| compound | space group | system | functional | remark | donor level (0/+1) above E_v [eV] |
|---|---|---|---|---|---|
| Ba3O2At2 | C2/m | At vacancy | ML-hybrid DFT (HSE06) | further charges may be stable | 2.8 |
| Sr2LuCo4RhO11 | Pnma | interstitial Sr | ML-hybrid DFT (HSE06) | further charges may be stable | 2.5 |
| AgPtO2 | P2/m | F on O's site | ML-hybrid DFT (HSE06) | further charges may be stable | 1.4 |
| Sc2GaN3 | C2/c, monoclinic | Ga(Sc) defect | ML-hybrid DFT (HSE06) | further charges may be stable | 0.0 |
| SrMg2O3 | P4_2/mnm, tetragonal | Vac(O) defect | ML-r2SCAN with HSE06 band edges | further charges may be stable | 3.5 |
| Ga4Sb3As | I-42m | Si on Ga's site | ML-hybrid DFT (HSE06) | further charges may be stable | 0.9 |
| MnZn3S11O14 | P-3, trigonal | Cl(S) defect | ML-DD-RSH-CAM | further charges may be stable | 2.8 |
| CsNbB2O6 | Pmn2_1, orthorhombic | Sr(Cs) defect | ML-r2SCAN with HSE06 band edges | further charges may be stable | 4.0 |
| MgCd4S5 | R3m, rhombohedral | Al(Mg) defect | ML-r2SCAN+rVV10 with HSE06 band edges | further charges may be stable | 2.4 |
| ScVO4 | Cmcm | interstitial H | ML-hybrid DFT (HSE06) | further charges may be stable | 3.1 |
| OSe | P1, triclinic | F(Se) defect | ML-hybrid DFT (HSE06) | further charges may be stable | 0.6 |
| beryllium sulfide | F-43m, cubic | Al(Be) defect | ML-hybrid DFT (HSE06) | further charges may be stable | 4.0 |
| YScMn2O6 | P2_1/c, monoclinic | Nb(Mn) defect | ML-r2SCAN with HSE06 band edges | further charges may be stable | 2.2 |
| Ba2GaNbO6 | Fm-3m, cubic | Sr(Ba) defect | ML-DD-RSH-CAM | further charges may be stable | 1.0 |
| YGe3N5 | P2_12_12_1, orthorhombic | Zr(Y) defect | ML-hybrid DFT (HSE06) | further charges may be stable | 3.1 |
| Ca2IrO4 | Pbam, orthorhombic | Vac(O) defect | ML-hybrid DFT (HSE06) | further charges may be stable | 0.8 |